| compound | space group | case | functional | remark | result |
|---|---|---|---|---|---|
| SrF2(111) deposited on MnTe(10-10), coincidence cell 2 | - | - | ML-r²SCAN+rVV10 with HSE06 band edges | - | CBO (film − the substrate) 3.1 eV |
| In0.25Al0.75As0.75Sb0.25/HgZnSe (62.5% Hg) heterostructure, (001) orientation, at the in-plane lattice constant of GaAs | - | - | ML-HSE06 with spin–orbit coupling | - | predicted band gap E_g of the first layer 1.3 eV |
| Se18H15Br2NO2 | Pc | - | ML-r²SCAN+rVV10 shifted to the HSE06 gap | - | direct-transition absorption onset at α = 1 × 10⁴ cm⁻¹ 2.5 eV |
| L12 Pt3Pd | - | - | ML-r2SCAN | - | largest phonon band gap 0 cm-1 |
| interface between Hf(0001) and CuAlO2(01−12) | - | - | ML-r²SCAN+rVV10 | this method failed a lab check | Young–Dupré contact angle 77 degrees |
| Na2CuRuF8 | P4/mmm | - | ML-r²SCAN shifted to the HSE06 gap | - | birefringence Δn at long wavelengths 0.07 |
| VB2 contact on c-BN(001) | - | - | ML-r²SCAN with HSE06 band edges | this method failed a lab check | barrier height Φ_Bp 2.9 eV |
| BaB2Si2O8(10-10) slab | P-3 | from the bulk band edges | ML-r2SCAN | - | conduction band minimum below the vacuum level 1.6 eV |